Surrogate-model predictions

## 3C-SiC in #216, Ba–vacancy pair moving on the Si sublattice, net charge 0
ML-estimated HSE06 hybrid DFT results
migration barrier: 5.47 eV

## GaAs in F-43m, Sc migration by the interstitial mechanism, zinc-blende, charge +1
ML-r2SCAN meta-GGA results
migration barrier: 1.45 eV

## ZrO2 in P42/nmc, Fe migration by the interstitial mechanism, tetragonal, charge +3
ML-estimated r2SCAN meta-GGA results
migration barrier: 2.26 eV

## BAs in F-43m, Bi migration by the interstitial mechanism, zinc-blende, charge 0
ML-r2SCAN meta-GGA results
migration barrier: 1.88 eV

## C in Fd-3m, Co migration by the interstitial mechanism, diamond-cubic, charge +2
ML-estimated HSE06 hybrid DFT results
migration barrier: 1.21 eV